ML-DFT (r2SCAN) predicts that C4 Cs1 N4 Na1 Ni1 (C2/c) has a lattice vibrational free energy at 600 K of -61 meV atom⁻¹.
ML-r²SCAN+U gives Cu3 O5 W1 (P2₁/m) a lattice vibrational free energy at 600 K of -79 meV atom⁻¹.